Machine-learning estimates, not calculations

Calculations on a defect pair of a vanadium interstitial defect and substitutional La on the Hf site in m-hafnium oxide with estimated HSE06 yield an association energy (isolated defects minus complex) for La(Hf)^0 + vanadium(i)^3+ -> (La(Hf)-vanadium(i))^3+ of 0.36 eV.
With ML-estimated HSE06, we obtain for S on O's site next to interstitial F in α-Al2O3 [R-3c] (remark: shallow levels aren't counted) a position of the +3/+2 level above the VBM of 1.28 eV.